orthorhombic Co2MoN3 [Imm2]
functional: ML-DFT (r2SCAN)
estimated band gap: 0.0 eV

monoclinic Mg4IrBi (100) surface [C2/c]
functional: ML-DFT (r2SCAN)
work function: 3.6 eV

GaAs0.625Sb0.375/Si0.25Ge0.75 heterojunction grown on Ge(001)
functional: ML-HSE06+SOC
remark: this method failed a lab check
electron barrier from the first layer into the second: -0.1 eV

Pd2Bi3 [P63/mmc], (10-11) surface
functional: ML-DFT (r2SCAN)
surface energy: 0.6 J/m²